Estimates for ideal, clean interfaces

cubic Si(100)/orthorhombic SiSe$_2$(010) stack by surrogate r2SCAN+rVV10 => work of separation 0.45 J/m²
cubic NiMnSb(111)/monoclinic CuAl(001) stack by surrogate r2SCAN+rVV10 => work of separation 2.9 J/m²
cubic SrHg(111)/hcp Os(0001) stack by surrogate r2SCAN+rVV10 => work of separation 2.51 J/m²
α-Ti$_3$SiC$_2$(10-12)/trigonal MgCl$_2$(0001) stack by surrogate r2SCAN+rVV10 (remark: this method failed a lab check: work of separation) => work of separation 0.35 J/m²
tetragonal CuMnAs(100)/hexagonal ZnS(10-10) stack by surrogate r2SCAN+rVV10 (remark: this method failed a lab check: work of separation) => work of separation 1.08 J/m²
B2 ErMg(111)/hexagonal Ta$_3$AlC$_2$(0001) stack by surrogate r2SCAN+rVV10 => work of separation 3.69 J/m²
tetragonal RbAlF$_4$(100)/tetragonal BaTe$_2$(101) stack by surrogate r2SCAN+rVV10 => work of separation 0.44 J/m²
Sr(111)/Fe2P-type Pd$_2$Si(11−21) by surrogate r2SCAN+rVV10 (remark: this method has passed no lab check, and failed one on pairs that react) => work of separation 2.12 J/m²